Properties predicted by machine learning for known or invented materials (not first-principles results)

Hf3O3N2 in P1, Al on Hf's site, in the growth that favours it most / ML-r²SCAN with HSE06 band edges (remark: further charges may be stable) / energy of defect formation with the Fermi level at the gap centre 2.17 eV